At the ML-r2SCAN+rVV10 with HSE06 band edges level, a film of A15 tungsten(110) on orthorhombic barium zinc oxysulfide (110), lattice match 2 (remark: this method failed a lab check) shows an E_c − E_F at the interface of 1.36 eV.